Task: estimate the ML-r²SCAN+rVV10 with HSE06 band edges result for the V<sub>2</sub>AlC(0001)/hexagonal ZnS(0001)A [4H polytype] interface (remark: this method failed a lab check).
Answer: Schottky barrier height for electrons 1.52 eV

Task: estimate the ML-r²SCAN+rVV10 with HSE06 band edges result for the Nb<sub>3</sub>Pt(110)/SnSb<sub>2</sub>Te<sub>4</sub>(0001) interface (remark: this method failed a lab check).
Answer: Schottky barrier height for electrons 0.04 eV